| Crystal | Theory | ρ [g/cm3] |
|---|---|---|
| amorphous 82.1SiO2–15.6La2O3–2.3TiO2 (mol%) | an ML model of a learned potential | 3.38 |
| a-Si0.86Sc0.14O1.428N0.335 | an ML model of a learned potential | 2.56 |
| a-Ga0.76Al0.16Y0.08O1.265N0.156 | an ML model of a learned potential | 4.22 |
| amorphous Si57Sc34Al9 oxynitride with 34% N | an ML model of a learned potential | 3.06 |
| a-Si0.8Sr0.12Al0.08O1.479N0.241 | an ML model of a learned potential | 2.68 |
| a-Si0.82Sc0.11Y0.07O1.437N0.315 | an ML model of a learned potential | 2.73 |
| amorphous Mg43Al41Si16 oxide | an ML model of a learned potential | 2.79 |
| a-Ge39Al13As14S28Se6 | an ML model of a learned potential | 3.87 |